These calculated values have been blurred a little, so none is exact.

Next is diffusion of carbon-site oxygen via carbon vacancies in 4H-SiC (neutral charge state), where approximate HSE06 hybrid DFT puts the migration barrier (within the (0 0 1) plane) at 3.20 eV.
The approximate r2SCAN meta-GGA prediction for the migration barrier (in all three dimensions) of Zr migration by the interstitial mechanism in Al2O3 (R-3c, corundum, charge +4) (remark: 2 of the search's elastic bands or relaxations gave no result, which could hide a lower path) is 4.30 eV.
The predicted migration barrier (along [0 0 1]) for fluorine hopping between interstitial positions in zircon-type HfSiO4 (1- charge state), using approximate r2SCAN meta-GGA, is about 0.21 eV.
For diffusion of cadmium-site lithium via cadmium vacancies in CdTe (3- charge state) (remark: The guest and the vacancy have formal charges of one sign, so they may repel, and be kept together only by the definition), the migration barrier (in all three dimensions) at the approximate HSE06 hybrid DFT level of theory is about 1.06 eV.
If you need the migration barrier (in all three dimensions) for manganese hopping between interstitial positions in Si (1+ charge state, unpaired electrons: 4), approximate r2SCAN meta-GGA gives about 0.28 eV.
